AtBr3 (Cmc21)
functional: ML-r2SCAN+rVV10
highest phonon frequency ω$_{max}$: 205 cm-1